Wherever a method is named below, the value is a machine-learned estimate of what it would give, not a calculation or measurement. Some random noise has been added.

For an interstitial Ru atom as a nearest neighbour of substitutional Bi on the N site in wurtzite GaN (remark: all defects neutral), estimated HSE06 gives the defect-pair binding energy as about 1.2 eV.
The estimated HSE06 functional places the neutral binding energy (referenced to the two isolated neutral defects, positive if pairing is favoured) for Mg on the Si sublattice adjacent to Cr at an interstitial site in SiGe, ordered as zinc blende (the real alloy is random) at 1.8 eV.
We consider one Li atom in an interstitial position bound to the vacancy-centred SbV cluster in silicon (remark: all defects neutral), for which the estimated HSE06 binding energy of the added interstitial is about 1.8 eV.
Within estimated r2SCAN, the segregation energy (energy change on moving the dopant from inside the semiconductor to its most stable interface site) for N on a host lattice site at an interface site in the Pd2As (relaxed from COD 9012381)/Si(001) stack (remark: an idealized interface) comes to about -2.00 eV.
Estimated r2SCAN puts the interface segregation energy (lowest-energy interface site minus semiconductor bulk site) for the LaGe (relaxed from COD 7222537)/Ge(110) heterointerface hosting substitutional Se (remark: an idealized interface) at -3.59 eV.
The bulk-to-interface segregation energy for one Al atom in an interstitial position where WGe2 meets Si(111) (remark: an idealized interface), according to estimated r2SCAN, is about -2.4 eV.
Based on estimated r2SCAN, the relaxed film-substrate work of separation for Pt(111) on rutile-type TiO2(110) with O at a dose of 1.4e15 cm^-2 where the two meet (remark: not checked against measurements) is estimated at 0.1 J/m2.
The estimated HSE06 value of the binding energy (cost of moving the two defects far apart, all species neutral) for the 1NN complex of C on the As sublattice with one Mo atom in an interstitial position in InGaAs2 is 1.6 eV.
